Surrogate-model predictions

Within ML-predicted r²SCAN, diffusion of the Nb_Si-V_Si complex in orthorhombic titanium disilicide (Fddd, No. 70) (C54) is found to have a migration barrier of 1.59 eV.